Surrogate-model predictions

1. zinc-blende SiGe (F-43m), As at a Ge site next to a P atom occupying a Si site, an ordered alloy: ML-predicted HSE06 (remark: shallow levels aren't counted) +1/0 charge-state transition energy above the VBM 0.61 eV
2. HfZrO4 (Pc), nearest-neighbour configuration of the Co_i defect and Al occupying one Hf site, an ordered alloy: ML-estimated HSE06 (remark: shallow levels aren't counted) thermodynamic charge transition level (+1/0) from the valence band 3.16 eV